Calculated results with some random noise added

Crystal	Space group	Case	Functional	Remark	Result
4H-SiC	P63mc	P on C's site next to P on C's site	approximate hybrid DFT (HSE06)	-	E_bind for neutral defects (isolated defects minus complex) -0.53 eV
wurtzite aluminum nitride	-	B-C pair (B_Al–C_N)	approximate hybrid DFT (HSE06)	-	E_bind for (B_Al–C_N) (q = -1) formed from B_Al (q = 0) + C_N (q = -1) (isolated defects minus complex) 0.7 eV
theta-alumina	-	vacancy-vacancy pair (V_O–V_O)	approximate hybrid DFT (HSE06)	-	E_bind for EF at the CBM (isolated defects minus complex) 0.28 eV
zinc blende indium phosphide	F-43m	Cd-P pair (Cd_In–P_In)	approximate hybrid DFT (HSE06)	-	E_bind for (Cd_In–P_In) (q = 0) formed from Cd_In (q = -1) + P_In (q = +1) (isolated defects minus complex) 0.61 eV
α-gallium nitride	-	C-vacancy pair (C_N–V_N)	approximate hybrid DFT (HSE06)	-	E_bind for (C_N–V_N) (q = +2) formed from C_N (q = 0) + V_N (q = +2) (isolated defects minus complex) 1.23 eV
quartz (silica)	P3221	C-Mg pair (C_O–Mg_Si)	approximate hybrid DFT (HSE06)	C_O–Mg_Si(-4) may not be converged	E_bind for (C_O–Mg_Si) (q = -4) formed from C_O (q = -2) + Mg_Si (q = -2) (isolated defects minus complex) -3.97 eV
bixbyite indium oxide	-	C-Ge pair (C_O–Ge_In)	approximate hybrid DFT (HSE06)	-	E_bind for neutral defects (isolated defects minus complex) 1.12 eV
m-zirconia	-	Al-H pair (Al_Zr–H_i)	approximate hybrid DFT (HSE06)	-	E_bind for neutral defects (isolated defects minus complex) 4.93 eV